Machine-learning estimates for possibly hypothetical materials.

At the ML-DD-RSH-CAM level, a N-on-O substitution in Y2O3 (yttrium sesquioxide) (C2/m, monoclinic) (remark: further charges may be stable) shows an E(0/-) - E_VBM of 3.02 eV.